Output of a DFT surrogate for materials that may not exist (not calculations).

According to ML-r2SCAN+rVV10, the (211) surface of cubic F13RuSnZn2 (Fm-3m) has an ionization energy of 8.91 eV.
At the ML-r2SCAN+rVV10 with HSE06 band edges level, F-43m CdS(111)B on Fm-3m BaS(100), fit 2 shows a valence offset (film less substrate) of 0.02 eV.
According to ML-r2SCAN+rVV10, the (111) surface of orthorhombic GaOs2ScWY (Cmmm) has a work function of 3.82 eV.
At the ML-HSE06 hybrid DFT level, amorphous SiAsSe (atomic ratio Si:As:Se = 25:52:23) (remark: a learned potential made the glass) shows an estimated gap without tail states of 2.02 eV.
At the ML-r2SCAN meta-GGA level, amorphous Ti–K–O–N (37 at.% Ti, 2.4 at.% K, 31.5 at.% O and 29.1 at.% N) (remark: a learned potential made the glass) shows a static dielectric constant of 34.3.
At the ML-r2SCAN meta-GGA level, a stack with Hg oxide between amorphous SiO2 and amorphous HfO2 at a coverage of 3.6×10¹⁴ cations/cm² (remark: a learned potential made the glass; this method failed a lab check; the HfO2 is largely crystalline) shows a threshold shift of -0.661 V.
At the ML-r2SCAN+rVV10 level, the Sn(100)/Ni2Si(101) interface (remark: this method failed a lab check) shows a work of separation of 2.17 J/m².
At the ML model of a dielectric-dependent hybrid+SOC level, the β-(InxGa1−x)2O3 (x = 0.125)/β-AlInxGa1−xO3 (x = 0.5) interface grown on β-Al0.5Ga1.5O3(001) (remark: this method failed a lab check) shows a hole barrier from the first layer into the second of -0.05 eV.
According to ML-r2SCAN meta-GGA, YHfAs5O16 (Pnma) has a formation energy of -1.89 eV per atom.
According to ML-r2SCAN meta-GGA, amorphous Si45Nb32Ta19La4 oxide (remark: a learned potential made the glass) has a static dielectric constant of 10.5.
At the ML-r2SCAN+rVV10 level, amorphous SrSbTeSe (atomic ratio Sr:Sb:Te:Se = 11:23:29:37) (remark: a learned potential made the glass) shows a density of 5.34 g/cm³.
According to ML-r2SCAN meta-GGA, tetragonal As2BaIr2 (I4/mmm) has a mean linear thermal expansion at 300 K of 12.2 ppm/K.